At the ML-r²SCAN+rVV10 level, CdMg3Sc8Se16 in No. 115 shows a hole effective mass along [001] of 1.5 mₑ.

At the ML-r²SCAN+U level, Fe2O3Rb2 in No. 8 shows a hole effective mass along [001] of 6 mₑ.

According to ML-DFT (r2SCAN), BrCO3Y in No. 189 has a hole effective mass along [001] of 0.8 mₑ.

At the ML-r²SCAN+rVV10 level, Br2IK3 in No. 164 shows a hole effective mass along [001] of 8 mₑ.

At the ML-r²SCAN+rVV10 level, Bi2SrTe4 in No. 63 shows a hole effective mass along [001] of 0.6 mₑ.

According to ML-r²SCAN+rVV10, Ba2OClF in P3m1 has a hole effective mass along [001] of 18 mₑ.

At the ML-DFT (r2SCAN) level, Ge2O7Tb2 in No. 92 shows a hole effective mass along [001] of 11 mₑ.

At the ML-r²SCAN+rVV10 level, GaGe2Te3MoAt2 in Cc shows a hole effective mass along [001] of 1.6 mₑ.

According to ML-DFT (r2SCAN), BaBi2Ga2Mg3O10 in No. 36 has a hole effective mass along [001] of 6 mₑ.

At the ML-DFT (r2SCAN) level, BaCr2NiO8 in No. 147 shows a hole effective mass along [001] of 6 mₑ.

According to ML-DFT (r2SCAN), CaNb6O18Y6 in No. 148 has a hole effective mass along [001] of 4 mₑ.

According to ML-DFT (r2SCAN), BeF6InRb in No. 143 has a hole effective mass along [001] of 25 mₑ.

According to ML-r²SCAN+rVV10, Ag6PaSe7TeV in No. 2 has a hole effective mass along [001] of 1.2 mₑ.

At the ML-DFT (r2SCAN) level, Al16As32Ga15Sc in No. 121 shows a hole effective mass along [001] of 0.6 mₑ.

At the ML-DFT (r2SCAN) level, Ba2SnO4 in I4/mmm shows a hole effective mass along [001] of 2.0 mₑ.

At the ML-DFT (r2SCAN) level, Al2BaO8Ti2 in No. 147 shows a hole effective mass along [001] of 7 mₑ.

At the ML-r²SCAN+U level, BCoO4Y in No. 62 shows a hole effective mass along [001] of 8 mₑ.

According to ML-DFT (r2SCAN), KLu(SeO4)2 in P-3 has a hole effective mass along [001] of 6 mₑ.

According to ML-DFT (r2SCAN), AlS4YZn in No. 74 has a hole effective mass along [001] of 1.1 mₑ.

At the ML-r²SCAN+rVV10 level, AgCaLaSeTe2 in No. 63 shows a hole effective mass along [001] of 1.0 mₑ.

According to ML-DFT (r2SCAN), GaNdO3 in No. 62 has a hole effective mass along [001] of 3 mₑ.

According to ML-DFT (r2SCAN), C2CsInO6 in No. 148 has a hole effective mass along [001] of 28 mₑ.

According to ML-r²SCAN+U, HoO12P3PbTi in No. 161 has a hole effective mass along [001] of 3 mₑ.

At the ML-DFT (r2SCAN) level, Bi2Ru2VZr in No. 31 shows a hole effective mass along [001] of 1.2 mₑ.

At the ML-r²SCAN+rVV10 level, Br3InMn in No. 148 shows a hole effective mass along [001] of 2.2 mₑ.

At the ML-r²SCAN+rVV10 level, F2OSe in No. 29 shows a hole effective mass along [001] of 1.8 mₑ.

At the ML-r²SCAN+rVV10 level, BaGa2S2Se2 in No. 66 shows a hole effective mass along [001] of 1.3 mₑ.

At the ML-r²SCAN+rVV10 level, CuNd2RbS4 in No. 63 shows a hole effective mass along [001] of 2.3 mₑ.

At the ML-r²SCAN+rVV10 level, N16H16 in P-4n2 shows a hole effective mass along [001] of 4 mₑ.

According to ML-r²SCAN+U, BaY2NiO5 in Cmcm has a hole effective mass along [001] of 2.8 mₑ.

At the ML-DFT (r2SCAN) level, F9PbTl3Zn2 in No. 164 shows a hole effective mass along [001] of 1.9 mₑ.

According to ML-r²SCAN+rVV10, AlCaS4Yb in No. 128 has a hole effective mass along [001] of 2.2 mₑ.